Surrogate-model predictions (not simulated directly).

ML-r2SCAN meta-GGA gives V2B3/AlGaN2(0001) an interface energy of 2.1 J/m².
ML-r2SCAN meta-GGA gives SrGe on CdSe(10-10) an interface energy of -1.5 J/m².
ML-r2SCAN meta-GGA gives PtSb/ZnO(000-1) an interface energy of 1.2 J/m².
ML-r2SCAN meta-GGA gives WC on BeTe(001) an interface energy of 2.8 J/m².
ML-r2SCAN meta-GGA gives Tl on GaP(110) an interface energy of 0.9 J/m².
ML-r2SCAN meta-GGA predicts that Pt5Ga3/Ga2AsSb(001) has an interface energy of 0.4 J/m².
ML-r2SCAN meta-GGA predicts that Tl/c-BN(110) has an interface energy of 3.5 J/m².
ML-r2SCAN meta-GGA gives Re on Ga2AsSb(110) an interface energy of 1.4 J/m².
ML-r2SCAN meta-GGA predicts that LaH2 on Si(001), with segregated Y has an interface energy of -0.2 J/m².
ML-r2SCAN meta-GGA predicts that YSn3 on O-terminated diamond(001) has an interface energy of -3.8 J/m².
ML-r2SCAN meta-GGA predicts that Co2P/InAlAs2(110) has an interface energy of 1.3 J/m².
ML-r2SCAN meta-GGA gives Hf4CuSi4/3C-SiC(001) an interface energy of 2.1 J/m².